Surrogate-model predictions

We ran surrogate r2SCAN+rVV10 on the cubic Ba3SnO(110)/cubic BP(110) interface (remark: this method failed a lab check: work of separation) and found that its interface separation energy is 1.08 J/m².

We ran surrogate r2SCAN+rVV10 on the L12 NbRh3(111)/hexagonal Ta4AlC3(0001) interface and found that its interface separation energy is 5.37 J/m².

We ran surrogate r2SCAN+rVV10 on PdSi(111) with a TiN(001) overlayer (remark: this method has passed no lab check, and failed one on pairs that react) and found that its work of interfacial separation per unit area is 1.59 J/m².

When the hexagonal Ho(10-10)/orthorhombic ScSi(010) interface is calculated with surrogate r2SCAN+rVV10, the interface separation energy is 2.14 J/m².

When the trigonal Ti3O(0001)/hexagonal AgCoO2(0001) interface is calculated with surrogate r2SCAN+rVV10 (remark: this method failed a lab check: work of separation), the interface separation energy is 2.99 J/m².

We ran surrogate r2SCAN+rVV10 on the cubic HoTe(100)/cubic Nb3Ge(110) interface and found that its interface separation energy is 2.22 J/m².

We ran surrogate r2SCAN+rVV10 on the WC-type MoP(10-11)/hexagonal Co(10-10) interface and found that its interface separation energy is 3.87 J/m².

We ran surrogate r2SCAN+rVV10 on Sn-terminated Zr2SnC(0001) with a CuPd(110) overlayer (remark: this method has passed no lab check, and failed one on pairs that react) and found that its work of interfacial separation per unit area is 3.16 J/m².

We ran surrogate r2SCAN+rVV10 on the hexagonal Pt2Ge(10-10)/bcc Mo(110) interface and found that its interface separation energy is 4.59 J/m².

We ran surrogate r2SCAN+rVV10 on the cubic TaIr3(100)/orthorhombic PdSi(111) interface and found that its interface separation energy is 4.83 J/m².

We ran surrogate r2SCAN+rVV10 on I4/m Nb4N5(100) on P63/mmc Ta3AlC2(0001) and found that its interface separation energy is 3.77 J/m².

When Pm-3m LaMg(110) on Ia-3 Pr2O3(110) is calculated with surrogate r2SCAN+rVV10 (remark: this method failed a lab check: work of separation), the interface separation energy is 1.5 J/m².

We ran surrogate r2SCAN+rVV10 on the monoclinic PbTi3O7(001)/trigonal La2O3(0001) interface and found that its interface separation energy is 1.94 J/m².

When the hexagonal Hf(10-11)/orthorhombic SiS2(010) interface is calculated with surrogate r2SCAN+rVV10 (remark: this method failed a lab check: work of separation), the interface separation energy is 1.72 J/m².

When the tetragonal Zr5Te4(100)/cubic K2SiF6(110) interface is calculated with surrogate r2SCAN+rVV10 (remark: this method failed a lab check: work of separation), the interface separation energy is 0.26 J/m².

When the orthorhombic P(010)/cubic CeO2(111) interface is calculated with surrogate r2SCAN+rVV10, the interface separation energy is 0.64 J/m².

When the C49 ZrSi2(001)/rhombohedral RbPrSe2(0001) interface is calculated with surrogate r2SCAN+rVV10 (remark: this method failed a lab check: work of separation), the interface separation energy is 0.37 J/m².

We ran surrogate r2SCAN+rVV10 on Im-3m Ir3Ge7(100) on I41/amd ThCl4(001) (remark: this method failed a lab check: work of separation) and found that its interface separation energy is 0.51 J/m².

When P63/mmc Hf(0001) on P4/nmm TaMoN(001) is calculated with surrogate r2SCAN+rVV10, the interface separation energy is 3.1 J/m².

We ran surrogate r2SCAN+rVV10 on the hexagonal Nb2GaC(10-10)/CsCl-type ThTe(110) interface and found that its interface separation energy is 1.74 J/m².

We ran surrogate r2SCAN+rVV10 on Fm-3m YH2(111) on P-3m1 BaMg2P2(0001) (remark: this method failed a lab check: work of separation) and found that its interface separation energy is 0.91 J/m².

When the tetragonal RbAlF4(111)/orthorhombic K2S3(010) interface is calculated with surrogate r2SCAN+rVV10, the interface separation energy is 0.68 J/m².

When the cubic YZn(110)/orthorhombic BaPd(010) interface is calculated with surrogate r2SCAN+rVV10, the interface separation energy is 1.25 J/m².

When the perovskite Ti3AlC(100)/orthorhombic KAs(001) interface is calculated with surrogate r2SCAN+rVV10 (remark: this method failed a lab check: work of separation), the interface separation energy is 0.83 J/m².

When Cmcm YGe3(010) on Fd-3m ZnCr2O4(100) is calculated with surrogate r2SCAN+rVV10 (remark: this method failed a lab check: work of separation), the interface separation energy is 3.08 J/m².

We ran surrogate r2SCAN+rVV10 on I4/mcm Ta2Ni(110) on F-43m ZnTe(100) (remark: this method failed a lab check: work of separation) and found that its interface separation energy is 2.55 J/m².

We ran surrogate r2SCAN+rVV10 on Pm-3m NiAl(110) on I41md NbAs(001) and found that its interface separation energy is 3.89 J/m².

We ran surrogate r2SCAN+rVV10 on the fcc Ag(110)/tetragonal CuGaSe2(110) interface (remark: this method failed a lab check: work of separation) and found that its interface separation energy is 1 J/m².

When the fcc Ag(111)/rhombohedral Ga2O3(0001) interface is calculated with surrogate r2SCAN+rVV10 (remark: this method failed a lab check: work of separation), the interface separation energy is 1.2 J/m².

We ran surrogate r2SCAN+rVV10 on the cubic YPd3(100)/cubic YSb(100) interface and found that its interface separation energy is 2.4 J/m².

When the hexagonal Hf(10-11)/fcc Cu(111) interface is calculated with surrogate r2SCAN+rVV10, the interface separation energy is 3.69 J/m².

When the cubic TbHg(100)/hexagonal Cd(10-10) interface is calculated with surrogate r2SCAN+rVV10, the interface separation energy is 2 J/m².